Properties predicted by machine learning for materials that may not exist (not simulated directly).

According to ML-r²SCAN+rVV10 with HSE06 band edges, a Tl (0001)/BaO (001) stack has an electron injection barrier of 1.44 eV.

According to ML-r²SCAN+rVV10 with HSE06 band edges, a TiN (001)/HfSiO4 (100) stack has an electron injection barrier of 1.71 eV.

According to ML-r²SCAN+rVV10 with HSE06 band edges, an Os (0001)/TeO2 (100) stack has an electron injection barrier of 2.25 eV.

According to ML-r²SCAN+rVV10 with HSE06 band edges, Nb(110) on Ta2O5(110) (B-type pentoxide structure) has an electron injection barrier of 0.73 eV.

According to ML-r²SCAN+rVV10 with HSE06 band edges, an AgMg (110)/MgTiO3 (10−14) stack has an electron injection barrier of 0.80 eV.

According to ML-r²SCAN+rVV10 with HSE06 band edges, a CoAl (110)/ScN (001) stack has an electron injection barrier of -0.11 eV.

At the ML-r²SCAN+rVV10 with HSE06 band edges level, an Al3Sc (111)/ZnF2 (110) stack shows an electron injection barrier of 1.02 eV.

At the ML-r²SCAN+rVV10 with HSE06 band edges level, an Al (001)/Sn-terminated CaSnO3 (010) stack shows an electron injection barrier of 0.53 eV.

According to ML-r²SCAN+rVV10 with HSE06 band edges, a Pd (001)/CaO (001) stack has an electron injection barrier of 3.09 eV.

According to ML-r²SCAN+rVV10 with HSE06 band edges, a Ca (111)/ZnO (10−10) stack has an electron injection barrier of -0.41 eV.

At the ML-r²SCAN+rVV10 with HSE06 band edges level, a Pb (111)/YAlO3 (100) stack shows an electron injection barrier of 3.14 eV.

According to ML-r²SCAN+rVV10 with HSE06 band edges, a Nb (110)/LiYF4 (112) stack has an electron injection barrier of 3.48 eV.

At the ML-r²SCAN+rVV10 with HSE06 band edges level, an Au (111)/ZnF2 (100) stack shows an electron injection barrier of 1.29 eV.

At the ML-r²SCAN+rVV10 with HSE06 band edges level, a Ni (001)/KMgF3 (110) stack shows an electron injection barrier of 3.37 eV.

According to ML-r²SCAN+rVV10 with HSE06 band edges, a Cr (110)/quartz-type GeO2 (0001) stack has an electron injection barrier of 0.93 eV.

At the ML-r²SCAN+rVV10 with HSE06 band edges level, Rh(111) on SnO2(101) (rutile structure) shows an electron injection barrier of 0.33 eV.